Machine-learning estimates, not calculations

At the ML-HSE06 hybrid DFT level, S on O's site next to interstitial F in monoclinic ZrO2 (P21/c) shows a complex binding energy for S$_\text{O}^{+6}$ + F$_\text{i}^{-1}$ ⇌ (S$_\text{O}$-F$_\text{i}$)$^{+5}$ (energy cost of separating the pair) of 2.56 eV.